1. Ni₅Ga₂ (space group #15), (100) surface: ML-RPBE workfunction 4.46 eV